Estimates, from a fitted model

# ML-estimated band gap [electronvolts]
TaAg3S4 (P-43m), 2.7
RbNd₀.₈La₀.₂O₂, 4.7
YYbV₁.₉₂Ti₀.₀₈S₈, 1.3
KNaScF5, 8.7
KCs₂SbBr₆, 2.5
Na₃Sc₀.₀₃Fe₀.₉₇O₃, 2.3
MgH₆N₂Cl₂, 6.6
GaSb₀.₇P₀.₃, 1.0
tetragonal RuAs₄ (P4₁2₁2), 0.35
CdVBiS5, 1.4
tetragonal RbBa₂Br₅ (I4/mcm), 6.1
Be₀.₀₁Zn₀.₉₉OP₀.₀₂, 3.4
Mn₀.₄₂Mg₀.₅₈TiB₂O₆, 2.4
Sr₂Li₄Ga₂Ge₂Se₁₁, 2.4
Rb3Al0.9Ga0.1P2 (C2/c), 1.5
tetragonal Bi₀.₈₈Dy₀.₁₂VO₄ (I4₁/amd), 2.7
Be₂GeSiAs₄, 1.5
Cr₀.₁₈Bi₁.₈₂S₃, 0.9
Rb3ZnBr5, 5.4
P₀.₉N₀.₁, 0.9
Cs₂TiCu₂S₄, 2.3
Ag3As0.97P0.03S3 (R3c), 2.1
Hf0.9Tl2Si0.1Se3, 1.2
SnP₂Se₃O₃, 2.6